# Values estimated by a neural network for real and hypothetical materials

crystal & symmetry & functional & ionization potential [eV] \\
\hline
(1 1 0) Rb$_2$NaSbF$_6$ surface & Fm$\bar{3}$m & ML-r2SCAN+rVV10 & 6.0 \\
(0 1 1) In$_4$S$_3$ surface & Pnnm & ML-r2SCAN+rVV10 & 5.1 \\
(0 1 2) BaMnSe$_2$ surface & Pnma & ML-r2SCAN+rVV10 & 4.5 \\
(0 1 0) Ca$_2$CdTe$_3$ surface & Cc & ML-r2SCAN+rVV10 & 5.7 \\